# Surrogate-model predictions (not simulated directly)

We ran ML-r²SCAN+rVV10 on Nb(110) on MoB2(10−14) (rhombohedral MoB2 structure) (remark: this method failed a lab check) and found that its work of separation is 4.60 J/m². We ran ML-r²SCAN+rVV10 on the Sn (100)–Si-ended A15-type V3Si (111) interface (remark: this method failed a lab check) and found that its work of separation is 2.36 J/m². When the Ir (111)–anti-anatase-type Mo2N (101) interface is calculated with ML-r²SCAN+rVV10 (remark: this method failed a lab check), the work of separation is 4.06 J/m². We ran ML-r²SCAN+rVV10 on Cd(0001) on KBr(110) (rock salt structure) (remark: this method failed a lab check) and found that its work of separation is 0.31 J/m². When Ba(110) on Ta-ended TaN(10−11) (tungsten carbide structure) is calculated with ML-r²SCAN+rVV10 (remark: this method failed a lab check), the work of separation is 1.88 J/m². When Tl(0001) on CaCO3(10−14) (calcite structure) is calculated with ML-r²SCAN+rVV10 (remark: this method failed a lab check), the work of separation is 0.35 J/m². We ran ML-r²SCAN+rVV10 on the RuAl (110)–Si-ended W5Si3-type W5Si3 (110) interface (remark: this method failed a lab check) and found that its work of separation is 3.87 J/m². When the Pd (001)–Ta-ended ε-Fe2N-type Ta2N (10−11) interface is calculated with ML-r²SCAN+rVV10 (remark: this method failed a lab check), the work of separation is 5.42 J/m². We ran ML-r²SCAN+rVV10 on the Ca (001)–SiC (110) (zinc blende type) interface (remark: this method failed a lab check) and found that its work of separation is 2.18 J/m². We ran ML-r²SCAN+rVV10 on the Ni (111)–TaN-ended ε-Fe2N-type Ta2N (11−21) interface (remark: this method failed a lab check) and found that its work of separation is 4.44 J/m². When the Mo (110)–Fe2P-type Pd2Si (10−11) interface is calculated with ML-r²SCAN+rVV10 (remark: this method failed a lab check), the work of separation is 3.61 J/m². We ran ML-r²SCAN+rVV10 on Sn(100) on YB6(111) (calcium hexaboride structure) (remark: this method failed a lab check) and found that its work of separation is 0.94 J/m². When the Ga (010)–Al-ended γ-LiAlO2-type LiAlO2 (101) interface is calculated with ML-r²SCAN+rVV10 (remark: this method failed a lab check), the work of separation is 1.23 J/m². When the CuZn (110)–scheelite-type HfGeO4 (001) interface is calculated with ML-r²SCAN+rVV10 (remark: this method failed a lab check), the work of separation is 0.70 J/m². When the CoAl (110)–wurtzite-type AlN (11−20) interface is calculated with ML-r²SCAN+rVV10 (remark: this method failed a lab check), the work of separation is 2.12 J/m². We ran ML-r²SCAN+rVV10 on the Fe (110)–ζ-Fe2N-type W2C (101) interface (remark: this method failed a lab check) and found that its work of separation is 4.41 J/m². When the Fe (110)–rock salt-type NaCl (001) interface is calculated with ML-r²SCAN+rVV10 (remark: this method failed a lab check), the work of separation is 0.47 J/m². We ran ML-r²SCAN+rVV10 on the Li (110)–FeB-type HfSi (210) interface (remark: this method failed a lab check) and found that its work of separation is 1.81 J/m². When the Os (0001)–Ga-ended 211 MAX-type Ti2GaC (0001) interface is calculated with ML-r²SCAN+rVV10 (remark: this method failed a lab check), the work of separation is 4.31 J/m². When the Cu (111)–lithiophosphate-type Li3PO4 (110) interface is calculated with ML-r²SCAN+rVV10 (remark: this method failed a lab check), the work of separation is 0.50 J/m². We ran ML-r²SCAN+rVV10 on Pb(111) on SiO2(100) (rutile structure) (remark: this method failed a lab check) and found that its work of separation is 0.26 J/m². When the CuZn (110)–fluorite-type BaF2 (110) interface is calculated with ML-r²SCAN+rVV10 (remark: this method failed a lab check), the work of separation is 0.39 J/m². We ran ML-r²SCAN+rVV10 on the Sn (100)–Co2Si-type Ni2Si (101) interface (remark: this method failed a lab check) and found that its work of separation is 2.17 J/m². When the NiAl (110)–fluorite-type CeO2 (110) interface is calculated with ML-r²SCAN+rVV10 (remark: this method failed a lab check), the work of separation is 1.66 J/m². We ran ML-r²SCAN+rVV10 on the Ru (0001)–TiSi-ended Mn5Si3-type Ti5Si3 (0001) interface (remark: this method failed a lab check) and found that its work of separation is 4.69 J/m². We ran ML-r²SCAN+rVV10 on the Ru (0001)–TiSi-ended Mn5Si3-type Ti5Si3 (10−11) interface (remark: this method failed a lab check) and found that its work of separation is 4.56 J/m². When the Al3Sc (111)–MnP-type IrSi (011) interface is calculated with ML-r²SCAN+rVV10 (remark: this method failed a lab check), the work of separation is 2.89 J/m². When the Pb (111)–lithium metasilicate-type Li2SiO3 (100) interface is calculated with ML-r²SCAN+rVV10 (remark: this method failed a lab check), the work of separation is 0.30 J/m². When the Sr (111)–berlinite-type AlPO4 (10−12) interface is calculated with ML-r²SCAN+rVV10 (remark: this method failed a lab check), the work of separation is 1.14 J/m². We ran ML-r²SCAN+rVV10 on Al(001) on Mo2C(101) (ζ-Fe2N structure) (remark: this method failed a lab check) and found that its work of separation is 3.52 J/m². When the V (110)–B-ended aluminium diboride-type ScB2 (0001) interface is calculated with ML-r²SCAN+rVV10 (remark: this method failed a lab check), the work of separation is 6.59 J/m². We ran ML-r²SCAN+rVV10 on the K (110)–ilmenite-type MgTiO3 (10−14) interface (remark: this method failed a lab check) and found that its work of separation is 0.62 J/m².